Approximate values from a learned model for materials that may not exist (not simulated directly):

[ML-r2SCAN with HSE06's shift] a-La₀.₅₁Al₀.₄₉O₁.₅ (remark: a learned potential made the glass; this method failed a lab check): estimated Tauc bandgap Eg = 5.62 eV
[ML-r2SCAN+rVV10 with HSE06 band edges] SrSnO₃ (010) on YOF (0001): ΔEv (film relative to the substrate) = 0.41 eV
[ML-r2SCAN+rVV10] F6 Ga1 Rb3 (#225): effective mass of holes = 11.5 m_0
[ML-r²SCAN] Mo1 O8 P2 (#14), P_O–O_P double antisite, charge: 0: antisite pair formation energy (nearby sites) = 8.55 eV
[ML-r2SCAN+U and HSE06] Co7 Cu1 O12 Sr2 (#81): high-frequency dielectric constant = 4.76
[ML-r2SCAN+rVV10 with HSE06 band edges] SrAgP (101̄2) on GeSe (100): ΔEv (film relative to the substrate) = 0.91 eV
[ML-r2SCAN with hybrid band edges] ML MoS₂ with an amorphous Ti₀.₉Ba₀.₁O₁.₉ overlayer (remark: a learned potential made the glass; this method failed a lab check): ΔEc (insulator relative to the semiconductor) = 0.91 eV
[ML-RPBE] P1 S9 Sn1 Zr7(112̄0) surface (#189): CO adsorption energy (RPBE) = -1.19 eV
[an ML model of a dielectric-dependent hybrid+SOC] β-(InₓGa₁₋ₓ)₂O₃ (x = 0.25)/β-(InₓGa₁₋ₓ)₂O₃ (x = 0.125) on β-In₀.₂₅Ga₁.₇₅O₃(010) (remark: this method failed a lab check): ΔEv (first layer relative to the second layer) = 0.05 eV
[ML-r²SCAN] PbPd/amorphous Al₂O₃ interface (remark: a learned potential made the glass): rigid work of separation = 0.23 J/m²
[ML-PBEsol] C4 Cu1 Ti8 (#12): electrical resistivity at 300 K = 79 μΩ-cm
[ML-r²SCAN] B1 Cu2 Ga1 O4 (#164): directionally averaged lattice thermal conductivity κl at 300 K for a monoisotopic composition (Peierls–Boltzmann equation, r2SCAN) = 24.6 W/(m K)